What's the ML-estimated electron affinity EA of Hf0.0279Zr0.9021Se2? It's 5.2 eV.